Estimates from a network trained on simulations for materials that may not exist

When La_{Sr} in CdSrSe2 in #33 is calculated with an ML model of the study of a defect (r2SCAN+rVV10, against HSE06's band edges, with one trapped carrier's self-interaction removed) (remark: further charges may be stable), the defect's formation energy in mid-gap, under the growth that favours it is -0.16 eV.